Q: What does ML-r²SCAN give for CuGaGeS4 (space group I-4) (at 300 K)?
A: The heat capacity at constant volume (Cv) is 1.81 MJ/(m³ K).

Q: What does ML-r2SCAN+rVV10 give for Y2Te3 (space group Immm) (at 300 K)?
A: The heat capacity at constant volume (Cv) is 1.13 MJ/(m³ K).

Q: What does ML-r2SCAN+U give for Cs2MnSiO4 (space group Cmc21, orthorhombic) (300 K)?
A: The heat capacity at constant volume (Cv) is 1.65 MJ/(m³ K).

Task: estimate the ML-r²SCAN result for Mg2BeO3 (space group P-3m1, trigonal) (300 K).
Answer: heat capacity at constant volume (Cv) 3.30 MJ/(m³ K)

Task: estimate the ML-r²SCAN result for Ca2Ag(PO4)2 (space group Cc) (at 300 K).
Answer: heat capacity at constant volume (Cv) 2.22 MJ/(m³ K)

Task: estimate the ML-r²SCAN result for Lu2TeO6 (space group P321, trigonal) (300 K).
Answer: heat capacity at constant volume (Cv) 2.41 MJ/(m³ K)

Task: estimate the ML-r²SCAN result for Al2SeO6 (space group P321, trigonal) (300 K).
Answer: heat capacity at constant volume (Cv) 2.97 MJ/(m³ K)

Q: What does ML-r²SCAN give for BaLaZnPO6 (space group P1) (at 300 K)?
A: The heat capacity at constant volume (Cv) is 2.48 MJ/(m³ K).

Task: estimate the ML-r²SCAN result for KGaSiO4 (space group P31c, trigonal) (300 K).
Answer: heat capacity at constant volume (Cv) 1.96 MJ/(m³ K)

Task: estimate the ML-r²SCAN result for C8H2O3Cl2 (space group C2/c, monoclinic) (300 K).
Answer: heat capacity at constant volume (Cv) 1.54 MJ/(m³ K)

Q: What does ML-r2SCAN+rVV10 give for MnTlGaTeSe3 (space group P1, triclinic) (300 K)?
A: The heat capacity at constant volume (Cv) is 1.37 MJ/(m³ K).

Q: What does ML-r2SCAN+rVV10 give for In2Ag2SbHS6 (space group R3m, rhombohedral) (300 K)?
A: The heat capacity at constant volume (Cv) is 1.74 MJ/(m³ K).

Task: estimate the ML-r2SCAN+rVV10 result for Cl3F8 (space group P21/c, monoclinic) (300 K).
Answer: heat capacity at constant volume (Cv) 2.33 MJ/(m³ K)

Task: estimate the ML-r²SCAN result for Ba7Br2F12 (space group P-6, hexagonal) (300 K).
Answer: heat capacity at constant volume (Cv) 1.94 MJ/(m³ K)

Q: What does ML-r2SCAN+rVV10 give for BePb2Cl2F4 (space group Cm, monoclinic) (300 K)?
A: The heat capacity at constant volume (Cv) is 2.08 MJ/(m³ K).

Q: What does ML-r²SCAN give for SnC (space group R3m, rhombohedral) (300 K)?
A: The heat capacity at constant volume (Cv) is 1.86 MJ/(m³ K).